Surrogate-model predictions for real and hypothetical materials (not simulated directly):

Nd$_{10}$As$_4$ClO$_{20}$F (C2/m, #12), Ti$_\text{As}$
functional: ML-HSE06
remark: further charges may be stable; 4f levels left out
(−/0) defect level below the bottom of the conduction band: 0.68 eV

La$_4$As$_3$PSe$_{16}$ (I4$_1$/acd, #142), Eu$_\text{La}$
functional: ML-HSE06
remark: further charges may be stable
(−/0) defect level below the bottom of the conduction band: 1.12 eV

Bi$_2$GeO$_5$ (Cmc2$_1$, #36), N$_\text{O}$
functional: ML-r2SCAN with HSE06 band edges
remark: further charges may be stable
(−/0) defect level below the bottom of the conduction band: 2.50 eV

RbCdCl$_3$ (rubidium cadmium chloride) (Pnma, #62), Te$_\text{Cl}$
functional: ML-HSE06
remark: further charges may be stable
(−/0) defect level below the bottom of the conduction band: 2.67 eV

AgNbB$_2$O$_6$ (Pmn2$_1$, #31), Mn$_\text{Nb}$
functional: ML-r2SCAN with HSE06 band edges
remark: further charges may be stable
(−/0) defect level below the bottom of the conduction band: 2.86 eV

ZnGeAsP (Pmn21), interstitial Ge
functional: ML-r2SCAN with HSE06 band edges
remark: further charges may be stable
(−/0) defect level below the bottom of the conduction band: 0.27 eV

Li$_4$Sc$_3$PuSe$_8$ (lithium scandium plutonium selenide) (R-3m, #166), V$_\text{Sc}$
functional: ML-HSE06
remark: further charges may be stable
(−/0) defect level below the bottom of the conduction band: 1.23 eV

MgSiN$_2$ (Cccm, #66), Fe$_\text{Mg}$
functional: ML-r2SCAN with HSE06 band edges
remark: further charges may be stable
(−/0) defect level below the bottom of the conduction band: 1.03 eV

RbPt$_2$S$_3$ (rubidium platinum sulfide) (R-3m, #166), W$_\text{S}$
functional: ML-r2SCAN with HSE06 band edges
remark: further charges may be stable
(−/0) defect level below the bottom of the conduction band: 0.41 eV

ZrCu2SiHgTe2Se4 (Fmm2), Ir on Hg's site
functional: ML-DD-RSH-CAM
remark: further charges may be stable
(−/0) defect level below the bottom of the conduction band: 0.46 eV

BaMg$_2$Bi$_2$ intermetallic (P-3m1, #164), La$_\text{Bi}$
functional: ML-r2SCAN+rVV10 with HSE06 band edges
remark: further charges may be stable
(−/0) defect level below the bottom of the conduction band: 0.41 eV

SrSnO$_3$ (strontium tin oxide) (R-3, #148), V$_\text{O}$
functional: ML-r2SCAN with HSE06 band edges
remark: further charges may be stable
(−/0) defect level below the bottom of the conduction band: 0.01 eV

ZnAl2Te4 (I-4), V on Zn's site
functional: ML-HSE06
remark: further charges may be stable
(−/0) defect level below the bottom of the conduction band: 0.28 eV

BeGeN$_2$ (Pna2$_1$, #33), Sb$_\text{Ge}$
functional: ML-HSE06
remark: further charges may be stable
(−/0) defect level below the bottom of the conduction band: 1.12 eV

Ca$_2$Si (calcium silicide) (Pnma, #62), Li$_\text{Ca}$
functional: ML-DD-RSH-CAM
remark: further charges may be stable
(−/0) defect level below the bottom of the conduction band: 0.72 eV

CsPt2S3 (R-3m), Pt vacancy
functional: ML-r2SCAN+rVV10 with HSE06 band edges
remark: further charges may be stable
(−/0) defect level below the bottom of the conduction band: 1.03 eV

Ba$_7$Zr(BO$_3$)$_6$ (I-42d, #122), V$_\text{O}$
functional: ML-DD-RSH-CAM
remark: further charges may be stable
(−/0) defect level below the bottom of the conduction band: 0.98 eV

BaY$_2$Si$_2$O$_7$F$_2$ (P-1, #2), Ce$_\text{Ba}$
functional: ML-HSE06
remark: further charges may be stable
(−/0) defect level below the bottom of the conduction band: 1.26 eV

Be$_2$SbGaO$_4$ (I-4, #82), V$_\text{Be}$
functional: ML-HSE06
remark: further charges may be stable
(−/0) defect level below the bottom of the conduction band: 1.76 eV

AuGeAs (C2, #5), C$_\text{As}$
functional: ML-r2SCAN with HSE06 band edges
remark: further charges may be stable
(−/0) defect level below the bottom of the conduction band: 0.43 eV

ordered Mg$_{0.5}$Cd$_{0.5}$O (Cm, #8), Li$_\text{Cd}$
functional: ML-r2SCAN with HSE06 band edges
remark: further charges may be stable
(−/0) defect level below the bottom of the conduction band: 1.53 eV

Mg16TeS15 (I-43m), Te vacancy
functional: ML-r2SCAN with HSE06 band edges
remark: further charges may be stable
(−/0) defect level below the bottom of the conduction band: 0.12 eV

ZrO$_2$ (zirconium oxide) (P2$_1$/c, #14), Al$_\text{Zr}$
functional: ML-r2SCAN with HSE06 band edges
remark: further charges may be stable
(−/0) defect level below the bottom of the conduction band: 4.17 eV

CaCuSe (calcium copper selenide) (P6$_3$/mmc, #194), V$_\text{Ca}$
functional: ML-r2SCAN with HSE06 band edges
remark: further charges may be stable
(−/0) defect level below the bottom of the conduction band: 1.07 eV

As2Se3 (C2/m), Sn on As's site
functional: ML-DD-RSH-CAM
remark: further charges may be stable
(−/0) defect level below the bottom of the conduction band: 0.47 eV

Na$_3$GaF$_6$ (sodium gallium fluoride) (P2$_1$/c, #14), Ga$_\text{i}$
functional: ML-r2SCAN with HSE06 band edges
remark: further charges may be stable
(−/0) defect level below the bottom of the conduction band: 1.68 eV

CdGaSbSe (R3m, #160), N$_\text{Sb}$
functional: ML-DD-RSH-CAM
remark: further charges may be stable
(−/0) defect level below the bottom of the conduction band: 0.01 eV

Ag$_2$Al$_2$Te$_3$Se (C2, #5), V$_\text{Te}$
functional: ML-HSE06
remark: further charges may be stable
(−/0) defect level below the bottom of the conduction band: 0.85 eV

GeS2 (Fdd2), Cl on S's site
functional: ML-HSE06
remark: further charges may be stable
(−/0) defect level below the bottom of the conduction band: 1.28 eV

AcGaS$_3$ (actinium gallium sulfide) (P2$_1$/m, #11), S$_\text{Ga}$
functional: ML-r2SCAN+rVV10 with HSE06 band edges
remark: further charges may be stable
(−/0) defect level below the bottom of the conduction band: 1.69 eV

SrMo4O8(PO4)2 (I-42m), Mo vacancy
functional: ML-r2SCAN with HSE06 band edges
remark: further charges may be stable
(−/0) defect level below the bottom of the conduction band: 1.57 eV